Estimates, from a fitted model

Table. ML-estimated band gap [eV].
Cd6Se5Cl2, 2.1
Gd3ZnAlS7, 3.0
Ag2ZnHf0.6Ge0.4S4, 2.2
Sn0.93Sb0.07S2, 2.1
BiIS0.1Se0.9, 1.3
BaSr5SiGe2N8, 2.6
O0.7N0.3, 3.2
Cs2LiFeCl6, 2.4
SiAg4S4, 2.3
Si0.95Ge0.05O2 (No. 136), 8.3
Sr2EuPO6, 3.2
Li6AsSe5I, 1.9
AlZn3As3, 1.3
CrPb0.95Sr0.05O4 (No. 14), 2.3
CsAl(SiSe3)2, 2.9
ZnSeF, 2.3
Rb4BiAs3Se7, 1.1
YTeCuSe, 1.2
Ba3Sn0.06Bi2.94Se8, 0.9
Sr0.11Pb0.89Se, 0.46
NaY2FeSe4S, 1.0
Bi3.86La0.14Ti3O12, 3.6
N0.06C0.94 (No. 194), 2.0
PrOBS2, 3.2